Estimates, from a fitted model

For each compound: ML-estimated lattice constant c [nm]; ML-estimated rigidity modulus [GPa]; ML-estimated thermal conductivity [W/(m K)]
H4NiRb2 (P42/mnm) = 0.963 6.8 1.48
V0.5Ti0.5Te2 (R3m) = 1.161 17.8 3.30
Br3Na7O2 (I4/mmm) = 1.508 18.0 1.82
La0.2Ce0.8Zn0.8Sb2 (P4/nmm) = 1.054 32.2 2.00
B2BaO6Pt (R3c) = 1.301 33.1 4.35
B3O9Sr3Tl (P63cm) = 0.983 37.4 1.77
Al2Ga2Tb (P-3m1) = 0.687 36.5 28.3
Cu3Sb0.69Sn0.31S4 (I-42m) = 1.109 26.8 2.27
Ho3P4Sn2Zn2 (P-3m1) = 1.506 37.0 14.6
Mg3SiTa2 (P63/mmc) = 0.809 65 9.4
BiGeMn2Yb (P-3m1) = 0.759 32.5 2.31
Mo0.9Fe0.1S2 (P63/mmc) = 1.447 39.9 38.5
Cu2Eu2O11Sr2Ti2 (P4/mmm) = 1.091 78 3.53
AlCdLa (P63/mmc) = 0.686 33.0 3.30
K3Ba3GaSb4 (P63mc) = 0.982 12.6 0.78
La1.41Sr0.59MnO4 (I4/mmm) = 1.466 63 2.16
K3AlGe2O7 (P63/mcm) = 1.068 28.9 1.98
Zn2BO3Cl (R-3c) = 1.680 24.6 3.69
InSe2Ta (P-6m2) = 0.994 21.7 7.7
AsCuHfIn (P4/nmm) = 0.920 53 18.5
Ge2LaRh2 (I4/mmm) = 1.075 64 18.2
NiPbS2O8 (P43212) = 1.325 35.7 2.09
Ga4Ge2NiY (R-3m) = 2.689 45.1 19.9
B4Nd3Os11 (P6/mmm) = 0.4990 101 10.3
CrGa2Ge3 (P63mc) = 0.681 52 6.4
As6BaH16N4O18 (P31c) = 0.833 12.0 1.22
Fe1.02Se0.96Te0.04 (P4/nmm) = 0.637 19.0 4.12
BiCeTe (P4/nmm) = 0.997 30.8 5.8
Ag2O11P4 (R3c) = 1.195 17.2 1.83
Au7FO13Zn3 (R3c) = 1.002 41.4 4.29
Sc0.5Cr0.5AgSe2 (R3m) = 1.605 22.8 0.57
GaScZn (P-62m) = 0.4208 66 20.4